crystal  space group  functional  remark  result
Y2Ho3Mn4Ga2Si3  R3m  ML-r2SCAN  without LO-TO splitting  highest phonon wavenumber at q = 0 (without LO–TO splitting) 319 cm-1
amorphous Si56Mg25Ti19 oxide  -  ML-r2SCAN  a learned potential made the glass  form. energy -3.0 eV/atom